Surrogate-model predictions

| Crystal | Symmetry | Case | Method | Migration barrier [eV] |
|---|---|---|---|---|
| cadmium(II) telluride (CdTe) | F4̄3m, #216 | interstitial indium diffusion, zinc-blende, +3 charge state | ML-predicted DFT-r2SCAN | 1.1 |
| germanium oxide (GeO₂) | P4₂/mnm, #136 | V_O-mediated S_O diffusion, rutile, +2 charge state | ML-predicted DFT-HSE06 | 2.58 |